ML-r²SCAN+rVV10 predicts that ScMnTlTe₃ (P1̄) has an electron effective mass of 1.5 electron masses. ML-r²SCAN+U gives Ni₂Nb₃Sb₃O₁₂ (P2₁/c) an electron effective mass of 2.7 electron masses. ML-r²SCAN predicts that AgZn₂Rb₃I₂F₁₈ (Cc) has an electron effective mass of 7 electron masses. ML-HSE06 + SOC predicts that NaLuMgMoO6 (P21) has an electron effective mass of 4 electron masses. ML-r²SCAN predicts that Be₈Mg₃Li₄TeO₁₆ (P2₁) has an electron effective mass of 0.7 electron masses. ML-r²SCAN gives K2BiO4 (P1) an electron effective mass of 2.4 electron masses. ML-r²SCAN+U gives AlGa3Ni14O20 (Pmm2) an electron effective mass of 0.4 electron masses. ML-r²SCAN+rVV10 gives antimony(III) sulfide (C2/m) an electron effective mass of 0.4 electron masses. ML-r²SCAN gives MgSbNO₆ (P3̄1c) an electron effective mass of 1.4 electron masses. ML-r²SCAN+rVV10 gives C₁₀H₁₈SrCl₂N₂O₄ (P2₁/c) an electron effective mass of 6 electron masses. ML-r²SCAN+rVV10 predicts that H₂₀C₁₇N₁₄O₅ (P1̄) has an electron effective mass of 11 electron masses. ML-r²SCAN gives ScNb3S6 (P6322) an electron effective mass of 0.8 electron masses. ML-r²SCAN+rVV10 predicts that B₃H₆N₁₀O₂ (Pc) has an electron effective mass of 13 electron masses. ML-r²SCAN predicts that SrMoS4 (C2/m) has an electron effective mass of 1.6 electron masses. ML-r²SCAN+U predicts that Co2Ta2O7 (C2/m) has an electron effective mass of 2.7 electron masses. ML-r²SCAN+rVV10 predicts that C7H6ClNO2 (P-1) has an electron effective mass of 6 electron masses. ML-r²SCAN gives Bi₃Cd₂Ti₂YO₁₂ (Cmc2₁) an electron effective mass of 0.8 electron masses. ML-r²SCAN+rVV10 gives BiTlK₂Cl₆ (R3) an electron effective mass of 1.2 electron masses. ML-r²SCAN+rVV10 predicts that AgGeBr3 (P1) has an electron effective mass of 0.8 electron masses. ML-r²SCAN+rVV10 gives BPF₆ (P1) an electron effective mass of 2.4 electron masses. ML-r²SCAN gives SnPaCa₂O₈ (P2/m) an electron effective mass of 7 electron masses. ML-r²SCAN gives Sr₃P₂S₈ (P3̄m1) an electron effective mass of 0.5 electron masses. ML-r²SCAN+U gives Ba2Ra2Mn3O10 (Cmce) an electron effective mass of 14 electron masses. ML-r²SCAN predicts that ordered WSiAs₀.₅P₂.₅ (P3m1) has an electron effective mass of 0.5 electron masses.